Machine-learning estimates, not calculations

| Formula | Functional | Remark | Result |
|---|---|---|---|
| YScO3(001) with a SrRuO3(100) overlayer | ML-r²SCAN+rVV10 | this method failed a lab check: work of separation | ideal work of separation (W_sep) 3.34 J m⁻² |
| Ca(001)/HfO2(100) (polar orthorhombic hafnia structure) interface | ML-r²SCAN+rVV10 | this method failed a lab check: a work of adhesion's change between two substrates | separation work 1.53 J m⁻² |
| Pm-3m Ni3Ge(111) on P6222 NbGe2(0001) | ML-r²SCAN+rVV10 | - | ideal work of separation (W_sep) 4.06 J m⁻² |
| NiB(010) with a TiN(100) overlayer | ML-r²SCAN+rVV10 | - | ideal work of separation (W_sep) 2.86 J m⁻² |
| CuAu(101)/CaCO3(10−14) (calcite structure) interface | ML-r²SCAN+rVV10 | this method failed a lab check: a work of adhesion's change between two substrates | separation work 0.64 J m⁻² |
| R-3m PtTe(0001) on Cmc21 WP2(010) | ML-r²SCAN+rVV10 | - | ideal work of separation (W_sep) 0.52 J m⁻² |
| R-3m PdCoO2(0001) on Fm-3m BaO(100) | ML-r²SCAN+rVV10 | this method failed a lab check: work of separation | ideal work of separation (W_sep) 1.66 J m⁻² |
| MoB(001) with a Ti8Se3(001) overlayer | ML-r²SCAN+rVV10 | - | ideal work of separation (W_sep) 3.56 J m⁻² |